Machine-learning estimates, not calculations

According to ML-estimated HSE06, the Cl_Te–Fe_i center in zincblende cadmium(II) telluride (remark: shallow levels aren't counted) has a transition level above valence band (+2/+1) of 0.59 eV.
At the ML-predicted HSE06 level, the Nb_Ga–P_O center in InGaZnO4 (indium gallium zinc oxide) in No. 10 (an ordered alloy) (remark: shallow levels aren't counted) shows a transition level below conduction band (+5/+3) of 2.09 eV.
At the ML-estimated HSE06 level, the Cr_i–Mn_i center in diamond cubic elemental silicon shows a binding energy (positive if they attract) (between neutral defects) of 0.93 eV.
According to ML-HSE06, the Ti_Al–Co_i center in corundum (aluminium oxide) has a binding energy (positive if they attract) (Ti_Al(+1) + Co_i(+2) → Ti_Al–Co_i(+3)) of -0.9 eV.
At the estimated HSE06 level, the Ga_Si–In_Si center in 4H-carborundum shows a binding energy (positive if they attract) (between neutral defects) of 0.27 eV.
At the ML-HSE06 level, Ge on Al's site next to Te on As's site in zinc-blende AlAs in F-43m shows a binding energy (positive if they attract) (Ge_Al(+1) + Te_As(+1) → Ge_Al–Te_As(+2)) of -0.49 eV.
At the ML-predicted HSE06 level, As on Ga's site next to Lu on Ga's site in zinc-blende GaAs in F-43m shows a binding energy (positive if they attract) (between neutral defects) of 0.18 eV.
According to surrogate HSE06, the Ga_Mo–Zn_Mo center in 2H-molybdenum(IV) sulfide has a binding energy (positive if they attract) (Ga_Mo(-2) + Zn_Mo(-1) → Ga_Mo–Zn_Mo(-3)) of -0.02 eV.